Estimates, from a fitted model

Columns: ML-estimated C_11 [GPa]; ML-estimated mean atomic volume [Å^3]; ML-estimated formation enthalpy [eV atom⁻¹]; ML-estimated Young's modulus [GPa]; ML-estimated bulk modulus B [gigapascals]
Ca$_{3}$Ag$_{6}$Hg$_{2}$GeO$_{10}$ | 112, 15.41, -1.31, 57, 83
DyIrSi$_{3}$ | 224, 16.81, -0.81, 170, 140
Li2N | 127, 9.46, -0.51, 100, 51
Al$_{0.8}$Lu$_{0.2}$Co$_{6.12}$W$_{0.88}$ | 274, 11.90, -0.12, 240, 208
Rb$_{3}$BaLa$_{3}$Ti$_{4}$O$_{15}$ | 209, 14.51, -3.28, 130, 94
Ca$_{0.75}$Ba$_{3.25}$As$_{2.6}$ | 62, 35.4, -1.26, 46, 33.3
Mo3Sb3.52Te3.48 | 167, 23.3, -0.23, 140, 91
Sr2AlFeAsO3 | 187, 15.02, -2.45, 150, 98
Ba$_{4}$CeSb$_{12}$ | 68, 33.1, -0.76, 54, 35.6
AgRuO2 | 229, 12.53, -0.73, 110, 167
GdInCo$_{4}$ | 180, 15.16, -0.22, 130, 128
DyAl$_{3}$GaSb$_{5}$ | 93, 27.9, -0.41, 69, 57
Sr2CoO2Cd0.198Cu1.782S2 | 154, 15.89, -1.65, 100, 78
Mn$_{0.8}$Cu$_{0.2}$ | 139, 13.31, -0.02, 160, 101
BaCeF6 | 81, 15.92, -4.04, 57, 44.0
Rb$_{2}$SeBr$_{6}$ | 22.1, 32.4, -1.03, 20, 16.1